Estimates, from a fitted model

Cu7.7Ag0.3SiSe6 has an ML-estimated band-gap energy of 2.15 eV. CdH2S2 has an ML-estimated C_33 of 22 GPa. P4H2O7 has an ML-estimated compression modulus of 12.0 GPa. Ir2La2O7 has an ML-estimated longitudinal sound velocity of 5.3 km/s.